ML-DFT (r2SCAN) predicts that Ba2Eu2ZnPtO8 [#62] has a mean electron mass of 22 m_e.

ML-r2SCAN+rVV10 gives the GeAsSe(001) [Pnna]/Ba$_2$ZnN$_2$(001) [I4/mmm] interface (remark: this method failed a lab check) a work of separation of 0.6 J/m².